{"compound": "interface of ZnMgSe (Zn fraction 0.75) with ZnMgS (Zn fraction 0.4375) on In0.125Ga0.875As(001)", "method": "ML-HSE06 with spin–orbit coupling", "remark": "this method failed a lab check", "conduction-band offset (Zn0.4375Mg0.5625S minus Zn0.75Mg0.25Se) [eV]": 0.3}
{"compound": "interface of In0.0625Al0.125Ga0.8125N with AlGaN (Al fraction 0.5) on GaN(0001)", "method": "ML-HSE06 with spin–orbit coupling", "remark": "this method failed a lab check", "conduction-band offset (Al0.5Ga0.5N minus In0.0625Al0.125Ga0.8125N) [eV]": 0.6}
{"compound": "interface of AlAsSb (Sb fraction 0.375) with In0.125Al0.875As0.1875Sb0.8125 on InP(001)", "method": "ML-HSE06 with spin–orbit coupling", "remark": "this method failed a lab check", "conduction-band offset (In0.125Al0.875As0.1875Sb0.8125 minus AlAs0.625Sb0.375) [eV]": 0.1}
{"compound": "interface of AlAs with Hg0.25Zn0.75S0.875Te0.125 on GaAs(001)", "method": "ML-HSE06 with spin–orbit coupling", "remark": "this method failed a lab check", "conduction-band offset (Hg0.25Zn0.75S0.875Te0.125 minus AlAs) [eV]": -0.6}
{"compound": "Si0.40625Ge0.59375/B on Si(001)", "method": "ML-HSE06 with spin–orbit coupling", "remark": "this method failed a lab check", "conduction-band offset (B minus Si0.40625Ge0.59375) [eV]": 0.2}
{"compound": "interface of GaAs with Hg0.4375Zn0.5625Se0.125Te0.875 on InP(001)", "method": "ML-HSE06 with spin–orbit coupling", "remark": "this method failed a lab check", "conduction-band offset (Hg0.4375Zn0.5625Se0.125Te0.875 minus GaAs) [eV]": 0.2}
{"compound": "In0.9375Ga0.0625As0.4375P0.5625/In0.875Ga0.125As0.8125Sb0.1875 on InP0.5625Sb0.4375(001)", "method": "ML-HSE06 with spin–orbit coupling", "remark": "this method failed a lab check", "conduction-band offset (In0.875Ga0.125As0.8125Sb0.1875 minus In0.9375Ga0.0625As0.4375P0.5625) [eV]": -0.2}
{"compound": "interface of SiGe (Ge fraction 0.59375) with SiGe (Ge fraction 0.125) on Si(001)", "method": "ML-HSE06 with spin–orbit coupling", "remark": "this method failed a lab check", "conduction-band offset (Si0.875Ge0.125 minus Si0.40625Ge0.59375) [eV]": -0.2}
{"compound": "GaAs/Hg0.0625Zn0.1875Cd0.75S on GaAs(001)", "method": "ML-HSE06 with spin–orbit coupling", "remark": "this method failed a lab check", "conduction-band offset (Hg0.0625Zn0.1875Cd0.75S minus GaAs) [eV]": -0.5}
{"compound": "interface of Si0.71875Ge0.15625Sn0.125 with SiSn (Sn fraction 0.125) on Si0.5Ge0.5(110)", "method": "ML-HSE06 with spin–orbit coupling", "remark": "this method failed a lab check", "conduction-band offset (Si0.875Sn0.125 minus Si0.71875Ge0.15625Sn0.125) [eV]": 0.0}
{"compound": "Al0.625Ga0.375As0.875P0.125/In0.3125Al0.6875As0.3125P0.6875 on GaAs(001)", "method": "ML-HSE06 with spin–orbit coupling", "remark": "this method failed a lab check", "conduction-band offset (In0.3125Al0.6875As0.3125P0.6875 minus Al0.625Ga0.375As0.875P0.125) [eV]": -0.2}
{"compound": "interface of In0.5Al0.1875Ga0.3125As with AlAsSb (Sb fraction 0.25) on In0.75Al0.25As(001)", "method": "ML-HSE06 with spin–orbit coupling", "remark": "this method failed a lab check", "conduction-band offset (AlAs0.75Sb0.25 minus In0.5Al0.1875Ga0.3125As) [eV]": 0.6}
{"compound": "interface of GaSb with GaAsSb (Sb fraction 0.5) on InAs0.75P0.25(110)", "method": "ML-HSE06 with spin–orbit coupling", "remark": "this method failed a lab check", "conduction-band offset (GaAs0.5Sb0.5 minus GaSb) [eV]": -0.6}
{"compound": "GaAs0.125Sb0.875/In0.25Al0.375Ga0.375Sb on InP(001)", "method": "ML-HSE06 with spin–orbit coupling", "remark": "this method failed a lab check", "conduction-band offset (In0.25Al0.375Ga0.375Sb minus GaAs0.125Sb0.875) [eV]": 0.1}
{"compound": "Hg0.375Zn0.625S/In0.25Al0.25Ga0.5As0.9375Sb0.0625 on GaAs(001)", "method": "ML-HSE06 with spin–orbit coupling", "remark": "this method failed a lab check", "conduction-band offset (In0.25Al0.25Ga0.5As0.9375Sb0.0625 minus Hg0.375Zn0.625S) [eV]": 0.6}
{"compound": "interface of AlGaAs (Al fraction 0.25) with InGaP (In fraction 0.3125) on GaAs(110)", "method": "ML-HSE06 with spin–orbit coupling", "remark": "this method failed a lab check", "conduction-band offset (In0.3125Ga0.6875P minus Al0.25Ga0.75As) [eV]": 0.0}